Surrogate-model predictions

film of HfRu(110) [Pm-3m] on ZrSi2(010) [Cmcm] by ML-predicted r2SCAN+rVV10 => work of interfacial separation 4.45 J/m^2
film of LaPd3(111) [Pm-3m] on Ti3SiC2(0001) [P63/mmc] by ML-predicted r2SCAN+rVV10 => work of interfacial separation 3.8 J/m^2
film of Co(0001) [P63/mmc] on Ag(110) [Fm-3m] by ML-predicted r2SCAN+rVV10 => work of interfacial separation 2.38 J/m^2
film of NdSe(100) [Fm-3m] on Ta2N(11-2-1) [P-31m] by ML-predicted r2SCAN+rVV10 => work of interfacial separation 1.93 J/m^2
I41/a AgTcO4(001) on P42/nmc ZrO2(100) by ML-predicted r2SCAN+rVV10 => work of interfacial separation 0.86 J/m^2
film of BaMoO3(110) [Pm-3m] on PaAs(100) [Fm-3m] by ML-predicted r2SCAN+rVV10 => work of interfacial separation 2.32 J/m^2
P63/mmc TaS2(0001) on Pbcn CaNb2O6(100) by ML-predicted r2SCAN+rVV10 (remark: this method failed a lab check: work of separation) => work of interfacial separation 0.6 J/m^2
film of NbC(100) [Fm-3m] on RbCl(100) [Fm-3m] by ML-predicted r2SCAN+rVV10 (remark: this method failed a lab check: work of separation) => work of interfacial separation 0.41 J/m^2
film of LaTe(100) [Fm-3m] on HfO2(001) [P42/nmc] by ML-predicted r2SCAN+rVV10 (remark: this method failed a lab check: work of separation) => work of interfacial separation 0.95 J/m^2
Pc Ag2ZnSiO4(010) on I-42d AgInSe2(110) by ML-predicted r2SCAN+rVV10 => work of interfacial separation 0.7 J/m^2
film of LaCrO3(001) [Pnma] on Gd3NbO7(100) [Cmcm] by ML-predicted r2SCAN+rVV10 => work of interfacial separation 1.68 J/m^2
film of Ta(100) [Im-3m] on YMg(100) [Pm-3m] by ML-predicted r2SCAN+rVV10 => work of interfacial separation 2.58 J/m^2
film of NbTe4(100) [P4/mcc] on Mo3Ge(110) [Pm-3n] by ML-predicted r2SCAN+rVV10 => work of interfacial separation 2.62 J/m^2
film of Ag2BaSnS4(001) [I222] on BeS(110) [F-43m] by ML-predicted r2SCAN+rVV10 => work of interfacial separation 0.34 J/m^2
film of Ge(111) [Fd-3m] on NaBr(100) [Fm-3m] by ML-predicted r2SCAN+rVV10 => work of interfacial separation 0.35 J/m^2
film of ZnSe(110) [F-43m] on TiNiSn(110) [F-43m] by ML-predicted r2SCAN+rVV10 => work of interfacial separation 2 J/m^2
film of DyCl3(010) [Cmcm] on BiI3(01-12) [R-3] by ML-predicted r2SCAN+rVV10 => work of interfacial separation 0.2 J/m^2
film of TiCoSb(100) [F-43m] on BiOBr(001) [P4/nmm] by ML-predicted r2SCAN+rVV10 => work of interfacial separation 0.88 J/m^2
film of Ni3Si(100) [Pm-3m] on Rb2SnCl6(110) [Fm-3m] by ML-predicted r2SCAN+rVV10 (remark: this method failed a lab check: work of separation) => work of interfacial separation 1.18 J/m^2
film of NiF2(100) [P42/mnm] on PrN(100) [Fm-3m] by ML-predicted r2SCAN+rVV10 => work of interfacial separation 0.78 J/m^2
film of Ag2BaSnS4(001) [I222] on CaWO4(112) [I41/a] by ML-predicted r2SCAN+rVV10 => work of interfacial separation 0.85 J/m^2
film of GaSe(0001) [P-6m2] on Ag3AsS4(010) [Pmn21] by ML-predicted r2SCAN+rVV10 => work of interfacial separation 0.27 J/m^2
film of CoSn2(101) [I4/mcm] on Y5Ge3(10-10) [P63/mcm] by ML-predicted r2SCAN+rVV10 => work of interfacial separation 2.26 J/m^2
film of NiCl2(0001) [R-3m] on 4H SiC(0001)B by ML-predicted r2SCAN+rVV10 => work of interfacial separation 0.49 J/m^2